Machine-learning estimates for known or invented materials (not simulated directly).

## Zr3Sc (Pnna)
ML-r²SCAN results
estimated Eg: 0.0 eV

## 1L-MoS2 covered by a-Y0.8Ta0.2O1.7
ML-r²SCAN with hybrid band edges results
remark: a learned potential made the glass; this method failed a lab check
conduction band step from MoS2 to Y0.8Ta0.2O1.7: 3.2 eV